ML estimates for materials that may not exist (not calculations)

When trigonal K3Rb3I2O2 [P3] is calculated with ML-r²SCAN+rVV10, the m_h* is 8.8 m₀.

When K4NiTe5Pb2 [Immm] is calculated with ML-r²SCAN+rVV10, the m_h* is 0.88 m₀.

When rhombohedral TiW(PO4)3 [R3c] is calculated with ML-r²SCAN+U, the m_h* is 9.2 m₀.

We ran ML-r²SCAN+U on Li3FeO4 [I-43m] and found that its m_h* is 4.9 m₀.

We ran ML-r²SCAN+rVV10 on hexagonal LiRa2CuAs2 [P-6m2] and found that its m_h* is 0.36 m₀.

We ran ML-DFT (r2SCAN) on monoclinic AgScCaF6 [C2/c] and found that its m_h* is 9.7 m₀.

We ran ML-DFT (r2SCAN) on Ag2Ga2GeO6 [C2/m] and found that its m_h* is 1.44 m₀.

We ran ML-DFT (r2SCAN) on Y2CS [R3m] and found that its m_h* is 0.64 m₀.

When orthorhombic BaNdAlO4 [P2_12_12_1] is calculated with ML-DFT (r2SCAN), the m_h* is 3.8 m₀.

When monoclinic ScVO3 [P2_1/c] is calculated with ML-r²SCAN+U, the m_h* is 10.4 m₀.

When orthorhombic U2NIF2 [Pbam] is calculated with ML-r²SCAN+rVV10, the m_h* is 14.8 m₀.

When monoclinic SrTcO4I [C2/m] is calculated with ML-r²SCAN+rVV10, the m_h* is 1.98 m₀.

When monoclinic Cd(ClO3)2 [P2_1] is calculated with ML-DFT (r2SCAN), the m_h* is 6.7 m₀.

When Ni3TeO6-type Mn2ScSbO6 is calculated with ML-r²SCAN+U, the m_h* is 6.3 m₀.

When BaSrCuO3 [Imm2] is calculated with ML-DFT (r2SCAN), the m_h* is 0.70 m₀.

We ran ML-DFT (r2SCAN) on triclinic Zn3AlGe2Sn3O14F [P-1] and found that its m_h* is 5.1 m₀.

When orthorhombic Be2PN3 [Cmc2_1] is calculated with ML-DFT (r2SCAN), the m_h* is 1.25 m₀.

When monoclinic Sr4PCl5 [C2/m] is calculated with ML-r²SCAN+rVV10, the m_h* is 1.33 m₀.

When cubic RbMgAs [Im-3m] is calculated with ML-r²SCAN+rVV10, the m_h* is 0.88 m₀.

When orthorhombic GeFe4Te4S4 [Fdd2] is calculated with ML-DFT (r2SCAN), the m_h* is 1.93 m₀.

We ran ML-r²SCAN+rVV10 on trigonal Sr2Mg2Sb3 [P-3] and found that its m_h* is 0.53 m₀.

We ran ML-r²SCAN+U on triclinic BaMnP2O7 [P-1] and found that its m_h* is 26.5 m₀.

When orthorhombic KCu(NO3)F [Pmc2_1] is calculated with ML-DFT (r2SCAN), the m_h* is 2.45 m₀.

We ran ML-r²SCAN+U+rVV10 on cubic Cs2CdVBr6 [Fm-3m] and found that its m_h* is 3.5 m₀.